Learned estimates of DFT results for possibly hypothetical materials (not simulated directly):

GaAsSb (Sb fraction 0.875)/ZnSeTe (Te fraction 0.75), strained to GaAs (110) | ML-HSE06 + SOC (remark: this method failed a lab check) | conduction band offset Ec(ZnSe0.25Te0.75) − Ec(GaAs0.125Sb0.875): 0.38 eV
In0.6875Al0.3125As0.6875Sb0.3125/In0.1875Al0.8125As0.125Sb0.875, strained to AlSb (001) | ML-HSE06 + SOC (remark: this method failed a lab check) | conduction band offset Ec(In0.1875Al0.8125As0.125Sb0.875) − Ec(In0.6875Al0.3125As0.6875Sb0.3125): 0.98 eV
Ge/In0.625Al0.3125Ga0.0625As, strained to InP (001) | ML-HSE06 + SOC (remark: this method failed a lab check) | conduction band offset Ec(In0.625Al0.3125Ga0.0625As) − Ec(Ge): 0.12 eV
In0.125Al0.6875Ga0.1875As0.5625P0.4375/Al0.6875Ga0.3125As0.6875Sb0.3125, strained to GaAs (110) | ML-HSE06 + SOC (remark: this method failed a lab check) | conduction band offset Ec(Al0.6875Ga0.3125As0.6875Sb0.3125) − Ec(In0.125Al0.6875Ga0.1875As0.5625P0.4375): -0.05 eV
SiGe (Ge fraction 0.3125)/SiGe (Ge fraction 0.125), strained to GaAs (001) | ML-HSE06 + SOC (remark: this method failed a lab check) | conduction band offset Ec(Si0.875Ge0.125) − Ec(Si0.6875Ge0.3125): -0.15 eV
ZnS0.75Se0.25/ZnS on GaAs(001) | ML-HSE06 + SOC (remark: this method failed a lab check) | conduction band offset Ec(ZnS) − Ec(ZnS0.75Se0.25): 0.02 eV
In0.3125Al0.6875As0.1875P0.8125/In0.875Al0.0625Ga0.0625P, strained to AlP0.625Sb0.375 (001) | ML-HSE06 + SOC (remark: this method failed a lab check) | conduction band offset Ec(In0.875Al0.0625Ga0.0625P) − Ec(In0.3125Al0.6875As0.1875P0.8125): -0.15 eV
AlGaAs (Al fraction 0.25)/GaPSb (Sb fraction 0.75), strained to GaAs (110) | ML-HSE06 + SOC (remark: this method failed a lab check) | conduction band offset Ec(GaP0.25Sb0.75) − Ec(Al0.25Ga0.75As): -0.14 eV
GaAsSb (Sb fraction 0.75)/InAs, strained to Ge (001) | ML-HSE06 + SOC (remark: this method failed a lab check) | conduction band offset Ec(InAs) − Ec(GaAs0.25Sb0.75): -0.80 eV
InGaP (In fraction 0.75)/Al0.25Ga0.75As0.0625Sb0.9375, strained to In0.5Al0.5As (001) | ML-HSE06 + SOC (remark: this method failed a lab check) | conduction band offset Ec(Al0.25Ga0.75As0.0625Sb0.9375) − Ec(In0.75Ga0.25P): 0.56 eV
AlAsP (P fraction 0.3125)/In0.1875Al0.1875Ga0.625As, strained to GaP (001) | ML-HSE06 + SOC (remark: this method failed a lab check) | conduction band offset Ec(In0.1875Al0.1875Ga0.625As) − Ec(AlAs0.6875P0.3125): 0.32 eV
In0.0625Al0.5Ga0.4375As0.1875Sb0.8125/Al0.1875Ga0.8125As0.125Sb0.875 on GaSb(001) | ML-HSE06 + SOC (remark: this method failed a lab check) | conduction band offset Ec(Al0.1875Ga0.8125As0.125Sb0.875) − Ec(In0.0625Al0.5Ga0.4375As0.1875Sb0.8125): -0.26 eV